At the ML-r2SCAN+rVV10 level, trigonal Ba2Bi2Ca [P-3m1, No. 164] shows a TD derived from the average phonon frequency of 154 K.